Within ML-r²SCAN+rVV10 with HSE06 band edges, Mg(0001)/YF₃(010) (remark: this method failed a lab check) is found to have a barrier height Φ_Bp of 7.6 eV. YGa₂Pt₂In₃ in Amm2, orthorhombic was studied in ML-r²SCAN, where its estimated band gap including spin-orbit coupling equals 0.0 eV. Within ML-r²SCAN, NiAu₃Ag₄ in R3̄m, rhombohedral is found to have a D_calc of 14 g/cm3. Within ML-r²SCAN + SOC, RbY(NH2)4 in C2/c is found to have a conduction-band spin splitting Δ_c of 0 meV. YAg in P4/mmm, tetragonal was studied in ML-r²SCAN, where its largest principal value of ω_p equals 5.3 eV. Within ML-r²SCAN+rVV10, KSc3In2Te3 in P3m1 is found to have a cohesive energy of the solid of 3.9 eV atom⁻¹. Within ML-r²SCAN, CuSbWO₆ in P4/nmm, tetragonal is found to have an atomisation energy per atom including spin-orbit effects of 5.0 eV atom⁻¹. Within ML-r²SCAN, Ag₃TaTe₄ in I4̄2m, tetragonal (T = 300 K) is found to have a phonon frequency below which 50% of the heat is carried of 17 1/cm. Within ML-r²SCAN, Sb₂O₅Se in C2/c, monoclinic is found to have a magnetic moment of 0.00 μB per atom. Within ML-r²SCAN, PaCo₃B₂ in P6/mmm, hexagonal is found to have a magnitude of the spin polarization at the Fermi level of 11 %. Within ML-r²SCANh, of the electrons alone, at long wavelengths, grossite (CaAl₄O₇) is found to have a linear birefringence of 0.03. Within ML-r²SCAN, Co₂TcSe₄ in Fd3̄m, cubic (T = 300 K) is found to have a lattice thermal conductivity of a polycrystal with 100 nm grains of 6 W m-1 K-1. Within ML-r²SCAN, YGa₃O₆ in Cm, monoclinic is found to have a vibrational contribution to the free energy at 298 K of 43 meV atom⁻¹. Within ML-HSE, Ba2Sr5Nb2Mo3O18 in Cc is found to have an α_el of 53 Å³ per formula unit. Within ML-r²SCAN + SOC, Cs3KSnO4 in Cc is found to have an electronic band gap at the r2SCAN+SOC level of 3.2 eV. Within ML-r²SCAN+rVV10, V(110) on Ga2O3(100) (β-gallia structure) is found to have an interface distance d_int of 1.5 Å.